Crystal  Space group  Theory  Result
Ga2SeTe3Zn  P1  ML-r2SCAN meta-GGA  ε_∞ 8.4
Cd2Mn3O8  C2/m  ML-r2SCAN+U and HSE06  ε_∞ 5.62
Ga2Ge2O7  Pnma  ML-r2SCAN meta-GGA  clamped-ion permittivity ε_∞ computed with the r2SCAN functional 3.30
FN47W24  C2  ML-HSE06 hybrid DFT  ε_∞ 7.76